These calculated values have been blurred a little, so none is exact

Compound & Space group & System & Theory & E_bind (Ti_Hf (q = -1) + V_O (q = +2) ⇌ (Ti_Hf–V_O) (q = +1), positive means attraction) [eV] \\
\hline
polar orthorhombic hafnium oxide & Pca21 & defect pair of an O-site vacancy and Ti replacing Hf & approximate hybrid DFT (HSE06) & 0.98 \\